{"formula": "La₅BiS₄", "sg": "I4/mmm, tetragonal", "xc": "ML-r2SCAN+rVV10", "universal anisotropy index": 2.12}
{"formula": "Ni₈RuSe₈", "sg": "Fm3̄m, cubic", "xc": "ML-r2SCAN meta-GGA", "universal anisotropy index": 0.058}
{"formula": "C₆H₆LaNO₈Se", "sg": "P1̄, triclinic", "xc": "ML-r2SCAN+rVV10", "universal anisotropy index": 3.1}
{"formula": "Zr₃PtC₂", "sg": "P6₃/mmc, hexagonal", "xc": "ML-r2SCAN meta-GGA", "universal anisotropy index": 0.31}
{"formula": "Ta8TiMn3GaSi3", "sg": "P-3m1", "xc": "ML-r2SCAN meta-GGA", "universal anisotropy index": 0.213}
{"formula": "Ta₄Nb₂Al₂InIr₃", "sg": "P3m1, trigonal", "xc": "ML-r2SCAN meta-GGA", "universal anisotropy index": 0.111}
{"formula": "SbCuBi₄Ca₈", "sg": "R3m, rhombohedral", "xc": "ML-r2SCAN meta-GGA", "universal anisotropy index": 0.73}
{"formula": "Y₃Al₂Cu₂Si₄", "sg": "Immm, orthorhombic", "xc": "ML-r2SCAN meta-GGA", "universal anisotropy index": 0.197}